Estimated by a model fitted to DFT

Calculations on Im-3m W(110) on Cmce LaOS(201) with ML-predicted r2SCAN+rVV10 (remark: this method failed a lab check: work of separation) yield a W_sep of 2.09 J m⁻².